Estimates, from a fitted model

# ML-estimated characteristic Debye temperature [kelvins]; ML-estimated temperature of fusion [kelvin]; ML-estimated Young's modulus E [gigapascals]; ML-estimated formation enthalpy per atom [eV/at.]
SrCrSn3: 200 1000 66 -0.35
Er2Al8Ni3: 480 1500 183 -0.61
Y0.65Ca0.35MnO3: 550 2000 210 -2.9
thallous triiodide: 92 490 15.2 -0.34
Tl0.77Sn0.3Se0.7S0.23: 120 760 22.4 -0.42
SrPd4P12: 380 1200 137 -0.50
Na3InN2: 380 1000 83 -0.15
HfCuTa: 280 1800 181 -0.12
CaSiAu: 280 1500 108 -0.67
Ti0.9Si0.1Te1.6: 200 1400 60 -0.79
Ni7C3: 430 1300 193 0.07
AgRuO3: 280 1100 84 -0.78
CoNiVSi: 390 1600 195 -0.47
La6Ge5: 240 1600 75 -0.9
Gd4S4N2O19: 350 1200 75 -2.3
Ni0.015Pd0.035ZrTe3: 180 1400 48.7 -0.8
Co3Ge: 390 1400 182 -0.13
Fe2CuC: 400 1300 176 0.13
V4Fe2O: 460 1700 234 -0.70
Fe2BaIn2: 210 1200 63 -0.11
YCo2Ba2C: 170 1100 38.0 -0.18
BaAl2Cu2: 280 1100 73 -0.24
Au0.1425Pt0.0075Cu0.15Te0.7: 180 840 55 -0.08
InP0.8Sb0.2: 270 1100 77 -0.29
SiPd5O (P4/mmm): 280 1500 146 -0.66
ordered CuS0.8Te0.2: 250 1000 60 -0.22
Mg2Co11: 420 1500 172 -0.02
GaMo3As7: 400 1500 191 -0.31
PrIn3S5.2Se0.8: 250 1300 68 -1.2
ScIn5Sn2: 160 640 42.4 -0.26
Mo3Sb2: 320 1700 182 -0.06
Ba6H2V2Ru2O17: 300 1400 75 -2.5